{"compound": "LaYbMoSe4", "space_group": "R3m, No. 160", "method": "ML-r²SCAN", "Poisson coefficient": 0.319}
{"compound": "Nd2TiVO6", "space_group": "I41md", "method": "ML-r2SCAN+U", "Poisson coefficient": 0.288}
{"compound": "SbPTeSe3", "space_group": "P1, No. 1", "method": "ML-r2SCAN+rVV10", "Poisson coefficient": 0.267}
{"compound": "Cs2Sn7Te8", "space_group": "P3m1, No. 156", "method": "ML-r2SCAN+rVV10", "Poisson coefficient": 0.252}
{"compound": "VZn4Au3O10", "space_group": "Aem2, No. 39", "method": "ML-r²SCAN", "Poisson coefficient": 0.370}
{"compound": "Hf3Y3CuSb2", "space_group": "Pnnm, No. 58", "method": "ML-r²SCAN", "Poisson coefficient": 0.249}
{"compound": "C16H24Cl2Mg2O4", "space_group": "P-1, No. 2", "method": "ML-r2SCAN+rVV10", "Poisson coefficient": 0.301}
{"compound": "YMnO2(BO3)", "space_group": "P3c1, No. 158", "method": "ML-r2SCAN+U", "Poisson coefficient": 0.302}
{"compound": "Pt5PdAl4", "space_group": "P4/mmm, No. 123", "method": "ML-r²SCAN", "Poisson coefficient": 0.342}
{"compound": "MgZr6Ta2Ge6", "space_group": "Fmm2", "method": "ML-r²SCAN", "Poisson coefficient": 0.222}
{"compound": "Rh3Pt5Zn4", "space_group": "P4/mmm, No. 123", "method": "ML-r²SCAN", "Poisson coefficient": 0.333}
{"compound": "ZrTiSn", "space_group": "P-62m", "method": "ML-r²SCAN", "Poisson coefficient": 0.292}